According to ML-HSE06 + SOC, Ge/AlSb on AlAs0.125Sb0.875(001) (remark: this method failed a lab check) has a valence-band offset (Ge minus AlSb) of 0.61 eV.
At the ML-HSE06 + SOC level, the interface of ZnₓCd₁₋ₓSe (x = 0.375) with In₀.₄₃₇₅Al₀.₅₆₂₅As₀.₉₃₇₅Sb₀.₀₆₂₅ (substrate: GaSb(001)) (remark: this method failed a lab check) shows a valence-band offset (Zn₀.₃₇₅Cd₀.₆₂₅Se minus In₀.₄₃₇₅Al₀.₅₆₂₅As₀.₉₃₇₅Sb₀.₀₆₂₅) of -0.68 eV.
At the ML-HSE06 + SOC level, the interface of GaP with InₓAl₁₋ₓP (x = 0.25) (substrate: Al₀.₅Ga₀.₅P(001)) (remark: this method failed a lab check) shows a valence-band offset (GaP minus In₀.₂₅Al₀.₇₅P) of 0.31 eV.
At the ML-HSE06 + SOC level, the interface of In₀.₆₈₇₅Ga₀.₃₁₂₅As₀.₇₅P₀.₂₅ with Al₀.₀₆₂₅Ga₀.₉₃₇₅As₀.₄₃₇₅Sb₀.₅₆₂₅ (substrate: InP(110)) (remark: this method failed a lab check) shows a valence-band offset (In₀.₆₈₇₅Ga₀.₃₁₂₅As₀.₇₅P₀.₂₅ minus Al₀.₀₆₂₅Ga₀.₉₃₇₅As₀.₄₃₇₅Sb₀.₅₆₂₅) of -0.49 eV.
At the ML-HSE06 + SOC level, the interface of In₀.₆₂₅Ga₀.₃₇₅As₀.₈₁₂₅P₀.₁₈₇₅ with Al₀.₈₁₂₅Ga₀.₁₈₇₅As₀.₅Sb₀.₅ (substrate: In₀.₆₂₅Al₀.₃₇₅P(110)) (remark: this method failed a lab check) shows a valence-band offset (In₀.₆₂₅Ga₀.₃₇₅As₀.₈₁₂₅P₀.₁₈₇₅ minus Al₀.₈₁₂₅Ga₀.₁₈₇₅As₀.₅Sb₀.₅) of -0.12 eV.
According to ML-HSE06 + SOC, the interface of In₀.₅₆₂₅Ga₀.₄₃₇₅As₀.₂₅Sb₀.₇₅ with CdₓMg₁₋ₓSe (x = 0.8125) (substrate: In₀.₆₂₅Al₀.₃₇₅As(001)) (remark: this method failed a lab check) has a valence-band offset (In₀.₅₆₂₅Ga₀.₄₃₇₅As₀.₂₅Sb₀.₇₅ minus Cd₀.₈₁₂₅Mg₀.₁₈₇₅Se) of 1.69 eV.
At the ML-HSE06 + SOC level, the interface of In₀.₀₆₂₅Al₀.₈₇₅Ga₀.₀₆₂₅P with InₓAl₁₋ₓP (x = 0.375) (substrate: GaAs(001)) (remark: this method failed a lab check) shows a valence-band offset (In₀.₀₆₂₅Al₀.₈₇₅Ga₀.₀₆₂₅P minus In₀.₃₇₅Al₀.₆₂₅P) of -0.03 eV.
At the ML-HSE06 + SOC level, Zn0.5Mg0.5S0.0625Se0.9375/Cd0.3125Mg0.6875S on InP(001) (remark: this method failed a lab check) shows a valence-band offset (Zn₀.₅Mg₀.₅S₀.₀₆₂₅Se₀.₉₃₇₅ minus Cd₀.₃₁₂₅Mg₀.₆₈₇₅S) of 0.68 eV.
At the ML-HSE06 + SOC level, Al0.5Ga0.5N/In0.25Al0.75N on AlN(0001) (remark: this method failed a lab check) shows a valence-band offset (Al₀.₅Ga₀.₅N minus In₀.₂₅Al₀.₇₅N) of -0.30 eV.
At the ML-HSE06 + SOC level, In0.0625Ga0.9375As0.625P0.375/Al0.0625Ga0.9375As on GaAs(001) (remark: this method failed a lab check) shows a valence-band offset (In₀.₀₆₂₅Ga₀.₉₃₇₅As₀.₆₂₅P₀.₃₇₅ minus Al₀.₀₆₂₅Ga₀.₉₃₇₅As) of -0.09 eV.
According to ML-HSE06 + SOC, the interface of Si₁₋ₓGeₓ (x = 0.75) with Si₁₋ₓGeₓ (x = 0.53125) (substrate: Si(001)) (remark: this method failed a lab check) has a valence-band offset (Si₀.₂₅Ge₀.₇₅ minus Si₀.₄₆₈₇₅Ge₀.₅₃₁₂₅) of 0.23 eV.
At the ML-HSE06 + SOC level, In0.1875Al0.8125Sb/AlAs0.3125Sb0.6875 on InAs0.25Sb0.75(001) (remark: this method failed a lab check) shows a valence-band offset (In₀.₁₈₇₅Al₀.₈₁₂₅Sb minus AlAs₀.₃₁₂₅Sb₀.₆₈₇₅) of 0.00 eV.
At the ML-HSE06 + SOC level, AlAs/In0.625Al0.3125Ga0.0625As on In0.75Al0.25As(001) (remark: this method failed a lab check) shows a valence-band offset (AlAs minus In₀.₆₂₅Al₀.₃₁₂₅Ga₀.₀₆₂₅As) of -0.15 eV.
According to ML-HSE06 + SOC, the interface of InₓGa₁₋ₓAs (x = 0.5) with HgₓZn₁₋ₓS (x = 0.4375) (substrate: InAs₀.₂₅P₀.₇₅(001)) (remark: this method failed a lab check) has a valence-band offset (In₀.₅Ga₀.₅As minus Hg₀.₄₃₇₅Zn₀.₅₆₂₅S) of 0.74 eV.
According to ML-HSE06 + SOC, the interface of Hg₀.₄₃₇₅Zn₀.₀₆₂₅Cd₀.₅Te with Hg₀.₁₂₅Cd₀.₃₁₂₅Mg₀.₅₆₂₅Se (substrate: GaSb(110)) (remark: this method failed a lab check) has a valence-band offset (Hg₀.₄₃₇₅Zn₀.₀₆₂₅Cd₀.₅Te minus Hg₀.₁₂₅Cd₀.₃₁₂₅Mg₀.₅₆₂₅Se) of 1.53 eV.
According to ML-HSE06 + SOC, MgS/ZnS0.375Te0.625 on Zn0.625Cd0.375Se(001) (remark: this method failed a lab check) has a valence-band offset (MgS minus ZnS₀.₃₇₅Te₀.₆₂₅) of -2.11 eV.